## TiSc/SiO2 gate stack
ML-r2SCAN results
remark: a learned potential made the glass
work of separation W_sep without relaxation: 3.73 J/m2

## SnZr/HfSiO4 gate stack
ML-r2SCAN results
remark: a learned potential made the glass
work of separation W_sep without relaxation: 0.81 J/m2

## Ru3Lu/ZrO2 gate stack
ML-r2SCAN results
remark: a learned potential made the glass
work of separation W_sep without relaxation: 3.44 J/m2

## Ta3Cr/Al2O3 gate stack
ML-r2SCAN results
remark: a learned potential made the glass
work of separation W_sep without relaxation: 2.93 J/m2

## Nb3Bi on amorphous Al2O3
ML-r2SCAN results
remark: a learned potential made the glass
work of separation W_sep without relaxation: 0.54 J/m2

## Hf3W/HfO2 gate stack, with 7 O/nm² at the interface
ML-r2SCAN results
remark: a learned potential made the glass
work of separation W_sep without relaxation: 3.17 J/m2

## Al3Cu/HfSiO4 gate stack
ML-r2SCAN results
remark: a learned potential made the glass
work of separation W_sep without relaxation: 1.14 J/m2

## Ta3Al/Al2O3 gate stack
ML-r2SCAN results
remark: a learned potential made the glass
work of separation W_sep without relaxation: 2.21 J/m2

## crystalline IrNi/Al2O3 gate stack
ML-r2SCAN results
remark: a learned potential made the glass
work of separation W_sep without relaxation: 1.35 J/m2

## crystalline TaN/ZrO2 gate stack, with 7 O/nm² at the interface
ML-r2SCAN results
remark: a learned potential made the glass
work of separation W_sep without relaxation: 3.88 J/m2

## Ir3Ag on amorphous Al2O3
ML-r2SCAN results
remark: a learned potential made the glass
work of separation W_sep without relaxation: 1.02 J/m2

## Mn3Mg on amorphous Al2O3
ML-r2SCAN results
remark: a learned potential made the glass
work of separation W_sep without relaxation: 1.67 J/m2

## largely disordered AlY/ZrO2 gate stack
ML-r2SCAN results
remark: a learned potential made the glass
work of separation W_sep without relaxation: 3.86 J/m2

## crystalline AuAgN2/Al2O3 gate stack, with 4.5 O/nm² at the interface
ML-r2SCAN results
remark: a learned potential made the glass
work of separation W_sep without relaxation: 2.19 J/m2

## crystalline Y3GaN4 on amorphous Al2O3
ML-r2SCAN results
remark: a learned potential made the glass
work of separation W_sep without relaxation: 2.24 J/m2

## crystalline Ti3Ir/ZrO2 gate stack, with 7 O/nm² at the interface
ML-r2SCAN results
remark: a learned potential made the glass
work of separation W_sep without relaxation: 4.23 J/m2